Surrogate-model predictions

estimated r²SCAN+rVV10 predicts that the Nb$_3$Au (100)/Ca (110) interface has a work of interfacial separation of 2.2 J m⁻².
estimated r²SCAN+rVV10 gives the SmRh (110)/YbSi$_2$ (10$\bar{1}$1) interface a work of interfacial separation of 2.36 J m⁻².
estimated r²SCAN+rVV10 predicts that the SrSn$_2$As$_2$ (0001)/Ti$_5$Al$_2$C$_3$ (0001) interface has a work of interfacial separation of 1.99 J m⁻².
estimated r²SCAN+rVV10 gives I4/m Nb5Te4(110) on Fd-3m LuRh2(100) a work of interfacial separation of 1.89 J m⁻².